Approximate values: calculated results with some random noise added.

Applied to a complex of the O interstitial and a substitutional Sb impurity at the Si site in zinc-blende Si0.5Ge0.5 (ordered alloy), approximate r²SCAN gives the binding energy Eb for (Sb_Si-O_i)⁺ formed from Sb_Si⁺ + O_i⁰ (positive means attraction) as -0.5 eV.
Question: For a complex of a substitutional Y impurity at the Hf site and a substitutional S impurity at the O site in m-hafnium(IV) oxide (remark: a level of S_O–Y_Hf may be missing), what is the binding energy Eb for (S_O-Y_Hf)³⁺ formed from S_O⁴⁺ + Y_Hf⁻ (positive means attraction) in approximate r²SCAN? Answer: 1.63 eV.
This section concerns La on Zr's site next to a vacancy of O in ZrSiO4 (I41/amd), whose binding energy Eb for (La_Zr-V_O)²⁺ formed from La_Zr⁰ + V_O²⁺ (positive means attraction) in approximate HSE06 is 0.8 eV.
Entry for a complex of a substitutional Zr impurity at the La site and a substitutional Si impurity at the La site in A-type lanthanum sesquioxide: approximate r²SCAN binding energy Eb for (Si_La-Zr_La)²⁺ formed from Si_La⁺ + Zr_La⁺ (positive means attraction) = about 0.76 eV.
For a system consisting of C on Si's site next to Hf on Si's site in β-Si3N4 (P63/m), the approximate HSE06 binding energy Eb for Fermi level in the middle of the gap (positive means attraction) is about 0.92 eV.
As for Ti on Zr's site next to interstitial O in monoclinic ZrO2 (P21/c), the binding energy Eb for (Ti_Zr-O_i)⁰ formed from Ti_Zr⁰ + O_i⁰ (positive means attraction) with approximate PBE0 comes out at about 0.29 eV.
Q: What is the approximate HSE06 binding energy Eb for Fermi level at the valence band maximum (positive means attraction) for S on Ge's site next to Sn on Ge's site in diamond-cubic Ge (Fd-3m)? A: about 0.23 eV.
